Surrogate-model predictions

1. monoclinic ordered Hf0.5Zr0.5O2 in No. 7, Y–Sc complex (Y(Zr)–Sc(Zr)), ordered alloy: estimated HSE06 binding energy (positive if they attract) (Sc_Zr(+1) + Y_Zr(0) → Sc_Zr–Y_Zr(+1)) 0.96 eV
2. diamond cubic Si in Fd-3m, interstitial Fe next to interstitial Li: ML-HSE06 binding energy (positive if they attract) (Fe_i(0) + Li_i(+1) → Fe_i–Li_i(+1)) 0.17 eV